Estimates, from a fitted model

Columns: ML-estimated electron affinity [eV]; ML-estimated volume per atom [Å³ per atom]
zirconium(IV) iodide (Pa-3, cubic): 3.9 41.4
Al2InP3: 3.9 22.0
Eu3TlCrTe3Se2: 3.4 29.8
TiO3: 4.7 10.99
Ba3Ti2TeS6: 3.6 26.0
Te0.67Se0.33: 4.7 30.6
CsK2As: 0.9 36.6
MoSc3F15: 5.5 14.12
CsPb0.98Mn0.02Cl3: 3.1 34.6
CsAu0.6P0.4: 1.4 36.0
SiH6I3CN: 3.0 19.14
Ag2Se0.99Te0.01: 4.2 20.1
terbium(III) hydride: 3.3 9.78
Ge1.2Sn0.8Cr2Te5: 4.5 26.7
K2LiP: 1.6 28.4
indium(III) hydride: 3.1 14.14
MgY6Te10: 4.0 32.3
F: 4.4 15.15
TlH12C4N5O4: 2.8 9.71
Sr7Zn3S10: 2.2 24.2
Zn0.9Pb1.1O2: 2.7 16.03
terbium sesquiselenide: 4.4 24.7
N0.9C0.1: 2.7 14.28